Learned estimates of DFT results for possibly hypothetical materials (not simulated directly).

Calculations on C9H3Ca2FO6 (C2/c) with ML-r2SCAN+rVV10 yield a Pugh's ratio B/G of 2.44. With ML-r2SCAN+rVV10 shifted to the HSE06 gap, we obtain for SnTeSe4 (Cmc21, #36) a nc(589 nm) of 4.32. Calculations on Y3MgGaS7 (P63, #173) with ML-r2SCAN yield an ionic contribution to the dielectric constant of 9.3. With ML-r2SCAN, we obtain for LaPtO2N (Imma, #74) a predicted dE_g^dir/d ln V of -0.56 eV. With ML-r2SCAN shifted to the HSE06 gap, we obtain for Al2PSbO6 (R3, #146) an ordinary index no at 589 nm (E ⊥ c) of 1.87. With ML-r2SCAN, we obtain for Ti2SiAl2 (Cmmm, #65) a cohesion energy of 4.75 eV per atom. With ML-r2SCAN with spin–orbit coupling, we obtain for BaYKSe3 (Cmcm, #63) a SOC-induced spin-splitting parameter α (conduction band) of 0.0000 eV Å. With ML-r2SCAN, we obtain for ScZrCu2Au4 (P4mm, #99) a 633 nm reflectance of 49.1 %. With ML-r2SCAN, we obtain for pyroxene-type BiGaO3 a C12 of 68 GPa. Calculations on Zr5Rh (Cmmm) with ML-r2SCAN yield an average sound speed v_avg of 2.61 km/s. Calculations on CsTl2LaI6 (R3) with ML-r2SCAN+rVV10 yield an effective mass of holes in the a–b plane of 1.79 m_e. Calculations on ZnPt8Ge2 (C2/m, #12) with ML-r2SCAN yield a minimum principal-axis bare plasma energy ħω_p,min of 3.31 eV.